Estimated by a model fitted to DFT

surrogate r2SCAN+rVV10 gives MgS(100) covered by BaSnF₆(101̄0) a work of separation of 0.68 J/m².